We used a machine-learned model to estimate what the named method would give for every value below; these are not calculations or measurements. Some random noise has been added.

The surrogate r2SCAN value of the segregation energy (energy change on moving the dopant from inside the semiconductor to its most stable interface site) for C at a site normally held by Ge at the Au/Ge(001) interface (remark: an idealized interface) is -0.40 eV.
System: an extra N atom between lattice sites at the Si(001) face beneath a layer of LaCu2 (relaxed from COD 1524225) (remark: an idealized interface); functional: surrogate r2SCAN; segregation energy (minimum dopant energy over interface sites minus its energy within the semiconductor): -2.6 eV.
Method: surrogate r2SCAN; property: interface segregation energy; structure: Hf5Ge3 on SiGe(110) with the F_i defect at the interface (remark: an idealized interface); value: about -1.26 eV.
The surrogate r2SCAN result for the best-site segregation energy of the Ag interstitial placed at the Y5Ge3-on-Si(111) interface (remark: an idealized interface) is -2.2 eV.
Note on a single Al atom replacing Si at the interface between Ta3Sn (relaxed from COD 4123983) and Si(110) (remark: an idealized interface): segregation energy (dopant energy at the best interface site minus that inside the semiconductor) with surrogate r2SCAN is -1.9 eV.
When the Sc_i defect at the interface of SiGe(001) with an overlayer of amorphous Ti0.6Zn0.4O1.6 (remark: an idealized interface; a learned potential made the glass) is treated with surrogate r2SCAN, the interface segregation energy (lowest-energy interface site minus semiconductor bulk site) is -4.7 eV.
